copper oxide (Cu$_2$O) (space group Pn-3m, no. 224), F-on-O substitution (FO) by ML-HSE06 hybrid DFT (remark: further charges may be stable) => (0/1-) defect level below the bottom of the conduction band 1.05 eV
barium telluride (BaTe$_3$) (space group P-42$_1$m, no. 113), C-on-Te substitution (CTe) by ML-r²SCAN+rVV10 with HSE06 band edges (remark: further charges may be stable) => (0/1-) defect level below the bottom of the conduction band 0.52 eV
tin selenide (SnSe$_2$) (space group P-3m1, no. 164), In-on-Sn substitution (InSn) by ML-r²SCAN+rVV10 with HSE06 band edges (remark: further charges may be stable) => (0/1-) defect level below the bottom of the conduction band 0.89 eV
AlPS$_4$ (space group P-42c, no. 112), Cl-on-S substitution (ClS) by ML-DD-RSH-CAM (remark: further charges may be stable) => (0/1-) defect level below the bottom of the conduction band 2.09 eV
lanthanum silver tin selenide (LaAgSn$_2$Se$_4$) (space group P2/m, no. 10), Al-on-Sn substitution (AlSn) by ML-HSE06 hybrid DFT (remark: further charges may be stable) => (0/1-) defect level below the bottom of the conduction band 0.23 eV
Hf-Ni-Sn compound HfNiSn (space group F-43m, no. 216), Mo-on-Sn substitution (MoSn) by ML-r²SCAN with HSE06 band edges (remark: further charges may be stable) => (0/1-) defect level below the bottom of the conduction band 0.05 eV
ScAsO$_4$ (space group I4$_1$/amd, no. 141), Ir-on-O substitution (IrO) by ML-HSE06 hybrid DFT (remark: further charges may be stable) => (0/1-) defect level below the bottom of the conduction band 2.09 eV
Ba$_2$TeF$_2$ (space group I4/mmm, no. 139), F vacancy (VF) by ML-DD-RSH-CAM (remark: further charges may be stable) => (0/1-) defect level below the bottom of the conduction band 0.45 eV